Formula, Space group, Theory, Result
Ac6Gd6TeO21, R-3, ML-r2SCAN, conduction-band effective mass parallel to the ab plane 0.9 mₑ
TaGa2RePt10, P4/nbm, ML-r2SCAN, E_coh 6.0 eV atom⁻¹
SrCrO3, Pm-3m, ML-r2SCAN, magnetic energy difference ΔE = E_other − EFM (lowest-energy other order) -63 meV per magnetic atom
Ba2Mg3ZnO6, P23, ML-HSE06, optical polarizability 18 Å³ per formula unit